Surrogate-model predictions

film of Mo(110) on YAlO3(001) / surrogate r2SCAN+rVV10 (remark: this method failed a lab check: a work of adhesion's change between two substrates) / interfacial cleavage energy: 2 J m-2
SrSnO3(001) covered by YPd3(110) / surrogate r2SCAN+rVV10 (remark: this method failed a lab check: work of separation) / work of separation (WoS): 2.4 J m-2
film of Pb(111) on CoSi(001) / surrogate r2SCAN+rVV10 (remark: this method has passed no lab check, and failed one on pairs that react) / interfacial cleavage energy: 1.6 J m-2
LuPd(100) covered by RuB2(001) / surrogate r2SCAN+rVV10 / work of separation (WoS): 3.8 J m-2
Ti(10-10) covered by ErSb(100) / surrogate r2SCAN+rVV10 / work of separation (WoS): 2.5 J m-2
Ni3S2(10-11) covered by Ac(111) / surrogate r2SCAN+rVV10 / work of separation (WoS): 2.3 J m-2
Rb2PtCl6(111) covered by MgCu2(100) / surrogate r2SCAN+rVV10 (remark: this method failed a lab check: work of separation) / work of separation (WoS): 1 J m-2
film of Al(111) on LaPO4(010) / surrogate r2SCAN+rVV10 (remark: this method failed a lab check: a work of adhesion's change between two substrates) / interfacial cleavage energy: 0.6 J m-2
Pm-3m YPt3(111) on Pmmn TaNi3(100) / surrogate r2SCAN+rVV10 / work of separation (WoS): 4.1 J m-2
Zr9S2(001) covered by Mo3Ga(100) / surrogate r2SCAN+rVV10 / work of separation (WoS): 4.6 J m-2
YGe(010) covered by ScPt3(110) / surrogate r2SCAN+rVV10 / work of separation (WoS): 4.1 J m-2
tetragonal YSi2(101) covered by CuSe2(001) / surrogate r2SCAN+rVV10 / work of separation (WoS): 2.6 J m-2
CdSnP2(110) covered by LaInO3(100) / surrogate r2SCAN+rVV10 / work of separation (WoS): 1.2 J m-2
PbSe(100) covered by Sr3SiO(010) / surrogate r2SCAN+rVV10 / work of separation (WoS): 1.3 J m-2
CoAl(110) covered by Cu15Si4(110) / surrogate r2SCAN+rVV10 / work of separation (WoS): 3.4 J m-2
Cs(110) covered by Bi2Ru2O7(100) / surrogate r2SCAN+rVV10 / work of separation (WoS): 1.8 J m-2
SrH2(100) covered by Bi(01-12) / surrogate r2SCAN+rVV10 (remark: this method failed a lab check: work of separation) / work of separation (WoS): 0.6 J m-2
NbFeSb(110) covered by AgI(110) / surrogate r2SCAN+rVV10 / work of separation (WoS): 1.2 J m-2
Cu3Au(111) on TiN(001) (rock salt structure) / surrogate r2SCAN+rVV10 (remark: this method has passed no lab check, and failed one on pairs that react) / interfacial cleavage energy: 1.8 J m-2
monoclinic Al2O3(100) covered by ScGe2(021) / surrogate r2SCAN+rVV10 (remark: this method failed a lab check: work of separation) / work of separation (WoS): 0.3 J m-2
RbHoSe2(10-14) covered by SrSi6N8(110) / surrogate r2SCAN+rVV10 / work of separation (WoS): 0.9 J m-2
PtAl(100) covered by RhSi(110) / surrogate r2SCAN+rVV10 / work of separation (WoS): 2.7 J m-2
film of TiAl(101) on Sn-ended CaSnO3(010) / surrogate r2SCAN+rVV10 (remark: this method failed a lab check: a work of adhesion's change between two substrates) / interfacial cleavage energy: 3.6 J m-2
Pm-3m Ni3Ge(111) on I4/mcm Ta2Si(112) / surrogate r2SCAN+rVV10 / work of separation (WoS): 4.5 J m-2